Machine-learning estimates.

| Formula | Symmetry | System | Method | Remark | Result |
|---|---|---|---|---|---|
| Sc<sub>3</sub>Sb<sub>2</sub>Ge | Fm-3m | - | ML-r2SCAN meta-GGA | - | phonon-limited resistivity at 300 K 24.8 μΩ cm |
| La2InScO6 | P21/c | - | ML-r2SCAN meta-GGA | - | shear modulus 73 GPa |
| Nb<sub>4</sub>LuSe<sub>8</sub> | P6<sub>3</sub>/mmc | - | ML-r²SCAN+rVV10 | - | plasma frequency 1.52 eV |
| BiHf on amorphous HfO2 with 7 O/nm² between them | - | - | ML-r2SCAN meta-GGA | a learned potential made the glass; this method failed a lab check | effective work function 3.88 eV |
| beta-ZrBaF<sub>6</sub> | - | La<sub>Ba</sub> center, in the growth that favours it most | ML-r²SCAN with HSE06 band edges | further charges may be stable | formation energy with Fermi level in mid gap -2.18 eV |
| β-AlGa<sub>0.75</sub>In<sub>0.25</sub>O<sub>3</sub>–β-AlGaO<sub>3</sub> heterointerface, coherently strained to (−201)-oriented β-Ga<sub>2</sub>O<sub>3</sub> | - | - | an ML model of a dielectric-dependent hybrid+SOC | this method failed a lab check | hole barrier from the first layer into the second 0.14 eV |
| Pt<sub>3</sub>Pd<sub>12</sub>Mg(001) | P4/mmm | - | ML-RPBE | - | adsorption energy of H by RPBE -0.38 eV |
| ScMg<sub>6</sub>HoLiBrO<sub>9</sub> | Pmc2<sub>1</sub> | - | ML-HSE06 hybrid DFT | 4f levels left out | estimated band gap 5.18 eV |
| hafnium diboride (11-20)/rhombohedral indium monoselenide (0001) | - | - | ML-r²SCAN+rVV10 with HSE06 band edges | this method failed a lab check | electron barrier 0.27 eV |
| YSm<sub>3</sub>S<sub>4</sub>(110) | Pm-3m | - | ML-RPBE | - | adsorption energy of H by RPBE -0.16 eV |
| Mg2SiO4 | I-42m | at 300 K | ML-r2SCAN meta-GGA | - | isotopically pure lattice thermal conductivity 18.5 W/(m K) |
| SeO<sub>2</sub>(110) | Pmc2<sub>1</sub> | from the bulk band edges | ML-r²SCAN+rVV10 | - | ionization energy 7.74 eV |
| KTe<sub>4</sub>Mo<sub>5</sub>O<sub>20</sub> | P-1 | - | ML-r²SCAN+U | - | mean electron effective mass 5.1 m_e |
| F<sub>5</sub>H<sub>10</sub>N<sub>2</sub>O<sub>7</sub>P<sub>2</sub> | P-1 | - | ML-HSE06 hybrid DFT | - | estimated band gap 6.74 eV |
| melt-quenched amorphous 73SnO<sub>2</sub>-13GeO<sub>2</sub>-7TiO<sub>2</sub>-7SiO<sub>2</sub> (mol%) | - | - | ML-r²SCAN with HSE06's shift | a learned potential made the glass; this method failed a lab check | estimated Tauc gap 2.77 eV |
| MnCa<sub>4</sub>N<sub>5</sub> | I-4 | - | ML-HSE06 hybrid DFT | - | estimated band gap 1.10 eV |
| Pt<sub>2</sub>Ga<sub>3</sub>/silicon (111) Schottky contact | - | - | ML-r²SCAN with HSE06 band edges | this method failed a lab check | electron barrier 0.72 eV |
| Nb<sub>6</sub>SrO<sub>16</sub> | Cm | - | ML-r²SCANh | - | electronic permittivity 5.02 |
| silver (100)/Si<sub>3</sub>Ge (112) [diamond structure (110)] | - | - | ML-r²SCAN+rVV10 with HSE06 band edges | this method failed a lab check | electron barrier 0.58 eV |
| InZn<sub>2</sub>Al<sub>3</sub>Te<sub>8</sub> | I-4 | at 300 K | ML-r²SCAN+rVV10 | - | isotopically pure lattice thermal conductivity 4.3 W/(m K) |
| melt-quenched amorphous Sb<sub>3</sub>Se<sub>67</sub>Te<sub>30</sub> | - | - | ML-r²SCAN+rVV10 | a learned potential made the glass | formation energy 0.10 eV/atom |
| Fm-3m KF(100) on I4/mmm Bi2O2Se(112) | - | - | ML-r²SCAN+rVV10 | this method failed a lab check | work of separation 0.39 J/m² |
| lithium oxide (111) covered by scandium trialuminide (111) | - | - | ML-r²SCAN+rVV10 with HSE06 band edges | - | electron barrier 4.61 eV |
| κ-CoMo<sub>4</sub>Zr<sub>9</sub>(10-11) | - | - | ML-r2SCAN meta-GGA | - | work function 3.59 eV |